{"compound": "La6Y2Sc2Ni9P7", "space_group": "Fmmm", "method": "ML-r²SCAN+rVV10", "estimated E_gap [eV]": 0.0}
{"compound": "monolayer SnS on Cu(100)", "method": "ML-r²SCAN+rVV10 with HSE06 band edges", "remark": "this method failed a lab check", "Schottky barrier to the conduction band [eV]": 0.8}
{"compound": "LaMgZnNbN4", "space_group": "P3_1", "method": "ML-DFT (r2SCAN)", "remark": "without LO-TO splitting", "highest-frequency Γ mode without LO–TO splitting [cm^-1]": 822}
{"compound": "GeRu2O5", "space_group": "P2_1", "system": "neutral V_O defect, at the O-rich extreme", "method": "ML-DFT (r2SCAN)", "formation energy E_f [eV]": 3.7}
{"compound": "PdAu2Ga8", "space_group": "C2/m", "method": "ML-DFT (r2SCAN)", "formation energy per atom [eV atom⁻¹]": -0.2}
{"compound": "monoclinic V2O5(001)/hexagonal SrTa4O11(11-20) heterojunction", "method": "ML-r²SCAN+rVV10 with HSE06 band edges", "band offset VBM(V2O5) − VBM(SrTa4O11) [eV]": -1.7}
{"compound": "Na3Sr2RuO6", "space_group": "C2/m", "method": "ML-DFT (r2SCAN)", "hole mass [m_e]": 8}
{"compound": "HfZr3O8", "space_group": "P-42m", "system": "interstitial O", "method": "ML-hybrid DFT (HSE06)", "remark": "further charges may be stable", "(0/-) acceptor level above the valence band [eV]": 2.3}
{"compound": "a-Zr24.8Sr6.6Ta3.5O65", "method": "ML-DFT (r2SCAN)", "remark": "a learned potential made the glass", "ε(0)": 21}
{"compound": "Ta2AlC", "space_group": "P63/mmc", "system": "neutral Al vacancy, Al-rich", "method": "ML-DFT-PBEsol", "formation energy E_f [eV]": 3.1}
{"compound": "Ca3Bi2O6", "space_group": "I4/mmm", "method": "ML-DFT (r2SCAN)", "formation energy per atom [eV atom⁻¹]": -2.2}
{"compound": "FeAlO(PO4)", "space_group": "P2_1/c", "system": "(100) facet, from the bulk band edges", "method": "ML-r²SCAN+U", "valence band maximum below the vacuum level [eV]": 6.7}
{"compound": "PrSb15Br48 (001) surface", "space_group": "Cm", "method": "ML-r²SCAN+rVV10", "specific surface energy [J/m2]": 0.1}
{"compound": "Mg5Pd6Ag4Si16", "space_group": "F-43m", "method": "ML-r²SCAN, quasi-harmonic to first order", "r2SCAN-calculated average linear thermal expansivity at T = 300 K [ppm/°C]": 13}
{"compound": "WSSe monolayer (Se side down)/Ir(100)", "method": "ML-r²SCAN+rVV10", "rigid work of separation [J/m2]": 1.4}
{"compound": "InP(100)/Sc5Si3 interface", "method": "ML-DFT (r2SCAN)", "interfacial energy [J/m2]": -0.7}